Approximate values: calculated results with some random noise added.

The approximate r²SCAN conduction-band edge of GaP above that of Si for the GaP/Si(001) heterointerface is 0.34 eV.
The table lists the approximate HSE conduction-band edge of GaP above that of Si for the interface of GaP on Si(001) as 0.41 eV.
[approximate HSE] The conduction-band edge of Al$_{0.5}$Ga$_{0.5}$As above that of GaAs for the Al$_{0.5}$Ga$_{0.5}$As/GaAs(001) heterojunction is 0.31 eV.
With the approximate HSE functional, the conduction-band edge of In$_{0.5}$Al$_{0.5}$As above that of In$_{0.5}$Ga$_{0.5}$As for the In$_{0.5}$Al$_{0.5}$As/In$_{0.5}$Ga$_{0.5}$As(001) heterojunction works out to 0.8 eV.
Entry for the interface of Al0.5Ga0.5As on GaAs(001): approximate r²SCAN conduction-band edge of Al$_{0.5}$Ga$_{0.5}$As above that of GaAs = 0.31 eV.
System: the Si$_{0.5}$Ge$_{0.5}$/Ge(001) heterointerface (remark: the alloy is an ordered stand-in); functional: approximate r²SCAN; conduction-band edge of Si$_{0.5}$Ge$_{0.5}$ above that of Ge: about -0.20 eV.
[approximate r²SCAN] The conduction-band edge of Si$_{0.5}$Ge$_{0.5}$ above that of Si for the Si$_{0.5}$Ge$_{0.5}$/Si(001) heterointerface (remark: the alloy is an ordered stand-in) is about 0.1 eV.
[approximate r²SCAN] The conduction-band edge of In$_{0.5}$Ga$_{0.5}$P above that of GaAs for the In$_{0.5}$Ga$_{0.5}$P/GaAs(001) heterojunction is 0.29 eV.
Here the conduction-band edge of Si$_{0.5}$Ge$_{0.5}$ above that of Si for the Si$_{0.5}$Ge$_{0.5}$/Si(001) heterointerface (remark: the alloy is an ordered stand-in) is given by approximate HSE as 0.3 eV.
Approximate r²SCAN | the interface of In0.5Al0.5P on In0.5Ga0.5P(001) | conduction-band edge of In$_{0.5}$Al$_{0.5}$P above that of In$_{0.5}$Ga$_{0.5}$P | about 0.4 eV
Here the conduction-band edge of Ge above that of Si for the interface of germanium grown on (111) silicon is given by approximate HSE as about 0.30 eV.
Entry for the Si$_{0.75}$Ge$_{0.25}$/Si(110) heterointerface (remark: the alloy is an ordered stand-in): approximate r²SCAN conduction-band edge of Si$_{0.75}$Ge$_{0.25}$ above that of Si = about -0.1 eV.
Approximate r²SCAN conduction-band edge of In$_{0.5}$Ga$_{0.5}$P above that of GaAs for the In$_{0.5}$Ga$_{0.5}$P/GaAs(001) heterojunction: about 0.31 eV.
Method: approximate r²SCAN; property: conduction-band edge of Ge above that of Si; structure: the interface of germanium grown on (001) silicon; value: about 0.3 eV.
Estimated conduction-band edge of Si$_{0.5}$Ge$_{0.5}$ above that of Si for the Si$_{0.5}$Ge$_{0.5}$/Si(001) heterointerface (remark: the alloy is an ordered stand-in) (approximate HSE): about -0.05 eV.
